Machine-learning estimates, not calculations

| crystal | symmetry | case | theory | remark | result |
|---|---|---|---|---|---|
| InGaZnO4 | P2/m | As_Ga-Li_i pair, an ordered alloy | ML-estimated HSE06 | shallow levels aren't counted | energy of the +3/+1 transition below the conduction band bottom 0.69 eV |
| zinc-blende ZnS | - | single F interstitial and one F atom in an interstitial position side by side | surrogate HSE06 | shallow levels aren't counted | energy of the 0/-2 transition below the conduction band bottom 2.1 eV |
| monoclinic HfO2 | - | K substituting for Hf in the first coordination shell of one Fe atom in an interstitial position | ML-predicted HSE06 | shallow levels aren't counted | ε(-1/-2) measured down from the conduction band edge 2.47 eV |
| zinc-blende CdTe | - | Br on Te's site next to interstitial N | ML-estimated HSE06 | shallow levels aren't counted | +2/+1 level below the conduction band minimum 1.42 eV |
| zinc-blende GaAs | F-43m | Ga at a site normally held by As next to Y at a site normally held by Ga | ML-estimated HSE06 | shallow levels aren't counted | E_C − ε(-1/-2) 0.45 eV |
| HfZrO4 | Pc | one W atom in place of a host Zr atom as a nearest neighbour of the In-on-Hf substitution, an ordered alloy | surrogate HSE06 | shallow levels aren't counted | distance of the +2/+1 level below the conduction band 5.24 eV |
| bixbyite In2O3 | Ia-3 | Zn on In's site next to interstitial Ni | ML-HSE06 | shallow levels aren't counted | depth of the +1/0 level below the CBM 0.01 eV |
| monoclinic ZrO2 | - | single O vacancy immediately neighbouring one Cr atom in an interstitial position | ML-predicted HSE06 | shallow levels aren't counted | depth of the +1/0 level below the CBM 1.19 eV |